Task: estimate the ML-r2SCAN, quasi-harmonic to first order result for SrPbU2O8 [P-62m].
Answer: mean linear thermal expansion at 300 K by r2SCAN 11.6 10⁻⁶/K

Task: estimate the ML-r²SCAN result for YVO4 [Cmcm].
Answer: mean linear thermal expansion at 300 K 3.9 ppm/K

Task: estimate the ML-r2SCAN, quasi-harmonic to first order result for O4 Sr2 Zr1 [Pnma, orthorhombic].
Answer: mean linear thermal expansion at 300 K by r2SCAN 8.5 10⁻⁶/K

Task: estimate the ML-r2SCAN, quasi-harmonic to first order result for Ac2 Be1 O4 [Fd-3m, cubic].
Answer: mean linear thermal expansion at 300 K by r2SCAN 10.4 10⁻⁶/K

Q: What does ML-r2SCAN, quasi-harmonic to first order give for O11 Ru2 Ti3 [P-1, triclinic]?
A: The mean linear thermal expansion at 300 K by r2SCAN is 5.7 10⁻⁶/K.

Task: estimate the ML-r²SCAN result for Hf1 N5 Sr1 Y3 [Immm, orthorhombic].
Answer: mean linear thermal expansion at 300 K 9.3 ppm/K

Q: What does ML-r2SCAN, quasi-harmonic to first order give for Ba1 Ga4 Ge3 [P4/mmm, tetragonal]?
A: The mean linear thermal expansion at 300 K by r2SCAN is 17.3 10⁻⁶/K.

Task: estimate the ML-r²SCAN result for C1 Co1 Y2 Zn1 [P4/mmm, tetragonal].
Answer: mean linear thermal expansion at 300 K 8.8 ppm/K

Task: estimate the ML-r2SCAN, quasi-harmonic to first order result for Be3 La3 Sc2 Si5 Zn2 [R3m, rhombohedral].
Answer: mean linear thermal expansion at 300 K by r2SCAN 10.2 10⁻⁶/K

Task: estimate the ML-r2SCAN+rVV10, quasi-harmonic to first order result for ZnCdSnGeAs4 [I-42d].
Answer: mean linear thermal expansion at 300 K by r2SCAN 6.3 10⁻⁶/K

Task: estimate the ML-r2SCAN, quasi-harmonic to first order result for YInAl2O6 [I-43m].
Answer: mean linear thermal expansion at 300 K by r2SCAN 5.7 10⁻⁶/K

Q: What does ML-r²SCAN give for La2Al6Ge3 [P-1]?
A: The mean linear thermal expansion at 300 K is 14.4 ppm/K.